Hg3SiSe2F6 (C2, #5) / ML-r2SCAN+rVV10 / distance to the next valence band 0.124 eV
Tl2BeSiTe4 (I-42m, #121) / ML-r2SCAN+rVV10 / distance to the next valence band 0.339 eV